Estimated by a model fitted to DFT

We ran ML-r2SCAN+rVV10 on Fm-3m yttrium nitride (100) with an Im-3m molybdenum (100) overlayer (remark: this method failed a lab check: work of separation) and found that its work of separation is 2.33 J/m².
When P4/nmm lanthanum oxybromide (001) with a Fm-3m gold (111) overlayer is calculated with ML-r2SCAN+rVV10 (remark: this method failed a lab check: work of separation), the work of separation is 0.36 J/m².
We ran ML-r2SCAN+rVV10 on gallium (010) on a B-ended rhenium diboride (0001) substrate (remark: this method has passed no lab check, and failed one on pairs that react) and found that its work of separation is 1.67 J/m².
When I4/mmm hafnium dihydride (112) with a P6_3/mmc cobalt (0001) overlayer is calculated with ML-r2SCAN+rVV10, the work of separation is 3.21 J/m².
When Fd-3m MgCu2 (100) with a Pm-3n trivanadium silicide (110) overlayer is calculated with ML-r2SCAN+rVV10, the work of separation is 3.66 J/m².
When R-3m strontium nitride iodide (10-14) with a Pmmn copper germanide (100) overlayer is calculated with ML-r2SCAN+rVV10 (remark: this method failed a lab check: work of separation), the work of separation is 1.03 J/m².
We ran ML-r2SCAN+rVV10 on Pnma sodium magnesium fluoride (001) with a Fm-3m potassium hexafluorosilicate (110) overlayer and found that its work of separation is 0.49 J/m².
When P6/mmm TaB2(0001) on P-4m2 AlInP2(100) [zincblende (110)] is calculated with ML-r2SCAN+rVV10 (remark: this method failed a lab check: work of separation), the work of separation is 2.9 J/m².
We ran ML-r2SCAN+rVV10 on I4_1/a strontium molybdate (001) with a Fd-3m magnesium scandium sulfide (100) overlayer and found that its work of separation is 0.85 J/m².
We ran ML-r2SCAN+rVV10 on Pm-3m VTc(110) on Pm-3m Ba3SnO(100) and found that its work of separation is 2.21 J/m².
We ran ML-r2SCAN+rVV10 on Pm-3m YbHg(110) on Pbam Ti9Se2(010) and found that its work of separation is 1.9 J/m².
We ran ML-r2SCAN+rVV10 on F-43m zinc telluride (110) with a Fm-3m nickel (111) overlayer (remark: this method failed a lab check: work of separation) and found that its work of separation is 1.56 J/m².
When Fm-3m rubidium fluoride (100) with a F-43m cadmium selenide (100) overlayer is calculated with ML-r2SCAN+rVV10, the work of separation is 0.37 J/m².
We ran ML-r2SCAN+rVV10 on I4/mmm Hf3Te2 (001) with an I4_1md tantalum arsenide (103) overlayer and found that its work of separation is 0.35 J/m².
When Pm-3m BaSnO3(100) on P-4m2 InGaP2(001) [zincblende (100)] is calculated with ML-r2SCAN+rVV10, the work of separation is 1.42 J/m².
When Fd-3m LuRh2 (100) with a Pmmn Cu3Al (001) overlayer is calculated with ML-r2SCAN+rVV10, the work of separation is 3.34 J/m².